These calculated values have been blurred a little, so none is exact

Task: estimate the approximate HSE06 result for Al on Ga's site next to N on O's site in InGaZnO4 (space group P2/m) (an ordered alloy).
Answer: charge-neutral pair binding energy 0.65 eV

Q: What does approximate HSE06 give for interstitial oxygen beside a platinum atom occupying a silicon site in silicon?
A: The binding energy (positive if they attract) (between neutral defects) is 1.13 eV.

Q: What does approximate HSE06 give for the first-neighbour pair formed by C substituting for N and the Mg_Al substitutional defect in wurtzite AlN (remark: C_N–Mg_Al(+5) can rearrange into a lower defect; C_N–Mg_Al(+5) may not be converged; C_N(+5) may not be converged)?
A: The fixed-charge binding energy for C_N(+5) + Mg_Al(0) → C_N–Mg_Al(+5) is 3.38 eV.

Task: estimate the approximate HSE06 result for Fe on Ga's site next to a vacancy of N in wurtzite GaN.
Answer: energy lowering upon pairing, Fe_Ga(0) + v_N(+2) → Fe_Ga–v_N(+2) 0.11 eV

Task: estimate the approximate HSE06 result for La on Al's site next to Zn on Al's site in alpha-Al2O3.
Answer: binding energy (attraction positive) for La_Al(+1) + Zn_Al(0) → La_Al–Zn_Al(+1) 0.75 eV

Q: What does approximate HSE06 give for a complex of substitutional scandium on the silicon sublattice and an extra, interstitial hydrogen atom in 4H-SiC (space group P63mc)?
A: The binding energy, neutral complex from neutral partners is 4.25 eV.

Task: estimate the approximate HSE06 result for a nearest-neighbor pair of a missing P atom and O at a P site in zinc-blende InP (space group F-43m) (remark: the host may rearrange around O_P–v_P(+2)).
Answer: binding energy of the pair in charge state +2 0.44 eV

Q: What does approximate HSE06 give for an empty O lattice site adjacent to a single Y atom replacing Hf in ferroelectric orthorhombic HfO2?
A: The complex binding energy for total charge 0 is 0.84 eV.

Task: estimate the approximate HSE06 result for a complex of Si on the Zr site and Ti in place of one Zr atom in monoclinic ZrO2 (space group P21/c).
Answer: binding energy (positive if they attract) (Si_Zr(+1) + Ti_Zr(0) → Si_Zr–Ti_Zr(+1)) 0.11 eV

Task: estimate the approximate HSE06 result for a tin atom occupying an indium site next to interstitial oxygen in bixbyite In2O3.
Answer: binding energy (positive if they attract) (Sn_In(+1) + O_i(0) → Sn_In–O_i(+1)) 0.26 eV

Q: What does approximate HSE06 give for a single Mg atom replacing Hf directly beside Mg on the Hf sublattice in HfZrO4 (space group Pc) (an ordered alloy) (remark: the host may rearrange around Mg_Hf–Mg_Hf(0); the host may rearrange around Mg_Hf(0))?
A: The binding energy of the neutral pair is 2.05 eV.

Task: estimate the approximate HSE06 result for O on F's site next to a vacancy of Ca in CaF2 (space group Fm-3m) (remark: O_F–v_Ca can rearrange into a lower defect; the host may rearrange around O_F(+1); the host may rearrange around v_Ca(+1); a lower state of v_Ca(+1) may be missing).
Answer: binding energy associated with O_F(+1) + v_Ca(+1) → O_F–v_Ca(+2) 2.3 eV